Formula & Symmetry & Case & Theory & Remark & Formation energy at the VBM for charge state 0 [eV] \\
\hline
KO$_{15}$Rb$_{2}$Si$_{6}$Y & Imma & H$_{\mathrm{i}}$ center, in the growth that favours it most & ML-r2SCAN with HSE06 band edges & further charges may be stable & 3.0 \\